According to ML-DFT-r2SCAN, amorphous Ta81Zr19 (remark: a learned potential made the glass) has a mass per unit volume of 14.00 g cm⁻³.

According to ML-r2SCAN+rVV10, amorphous SiO2–P2O5–ZnO–La2O3 (65.1 mol% SiO2, 10.9 mol% P2O5, 20.6 mol% ZnO, 3.4 mol% La2O3) (remark: a learned potential made the glass) has a mass per unit volume of 2.90 g cm⁻³.

At the ML-r2SCAN+rVV10 level, amorphous In2O3–TiO2–Ta2O5 (81.5 mol% In2O3, 14.8 mol% TiO2, 3.7 mol% Ta2O5) (remark: a learned potential made the glass) shows a mass per unit volume of 6.78 g cm⁻³.

According to ML-DFT-r2SCAN, amorphous Fe73Hf3B24 (at.%) (remark: a learned potential made the glass) has a mass per unit volume of 7.70 g cm⁻³.

At the ML-r2SCAN+rVV10 level, amorphous Hf38Al37Ta25 oxide (remark: a learned potential made the glass) shows a mass per unit volume of 7.21 g cm⁻³.

According to ML-r2SCAN+rVV10, amorphous SiO2–ZnO–Al2O3 (86.5 mol% SiO2, 9.4 mol% ZnO, 4.2 mol% Al2O3) (remark: a learned potential made the glass) has a mass per unit volume of 2.41 g cm⁻³.

At the ML-r2SCAN+rVV10 level, amorphous Ge42As12P5S41 (remark: a learned potential made the glass) shows a mass per unit volume of 3.77 g cm⁻³.

According to ML-r2SCAN+rVV10, amorphous Al2O3–Ta2O5–MgO (43.7 mol% Al2O3, 34.8 mol% Ta2O5, 21.4 mol% MgO) (remark: a learned potential made the glass) has a mass per unit volume of 5.63 g cm⁻³.